Surrogate-model predictions for known or invented materials (not first-principles results):

1. hexagonal Ba₃SbBO₃ (P6₃/mmc): ML-r²SCANh formation energy -2.58 eV atom⁻¹
2. Mg3CuSe8O24F8 (P-1): ML-r²SCAN+rVV10 and HSE06 ε_∞ 2.57